Approximate values from a learned model for known or invented materials (not simulated directly):

Crystal	Space group	Method	Energy of the lowest-lying plasmon [eV]
rhombohedral Ca2Pt3Au	R-3m, No. 166	ML-DFT-r2SCAN	11